Estimates, from a fitted model

# ML-estimated lattice thermal conductivity [W/(m K)]
Zn0.95Cd0.05S is 17.8
CuAsTe2 is 1.65
Cu2GaTe4Hg (I-42m, no. 121) is 1.51
CuIn0.25Al0.75Te2 is 4.04
LiAl0.84Zn0.16 is 3.60
Cu2Hf is 5.3
Cd2YbP2 is 3.35
P2Te3 is 0.94
GeBi3CrS7 is 0.86
Zn4Ag7As is 0.74
Mn0.28Ni0.72Sb3 is 2.40
Sn3Sb2Te6 is 0.56
NdLi0.648Cu0.072P2.14 is 2.52
Pt0.99Rh0.01As2 (Pa-3) is 18.3
HgSr2Te3 is 0.61
Nb3Te6Pt is 1.97
Cu0.0094Ag0.0006Bi2Se3 is 0.93
Ta0.81Ni0.06Co0.94Sb is 2.64
OsPdCeCs is 1.91
SrMg2As2 is 5.8
CuIn0.5Ga0.5Ce2 is 2.28
ScSiTe3 is 2.24
AlSiTe3 is 1.88
Ba2PrCeTe5 is 0.87